Surrogate-model predictions

Ibam V6Si5(010) grown on Fm-3m Al(111) | ML-predicted r²SCAN+rVV10 | interfacial work of separation 3.1 J/m2
P6_3/mmc Mo2GaC(10-10) grown on Pnnm InS(010) | ML-predicted r²SCAN+rVV10 (remark: this method failed a lab check: work of separation) | interfacial work of separation 1.15 J/m2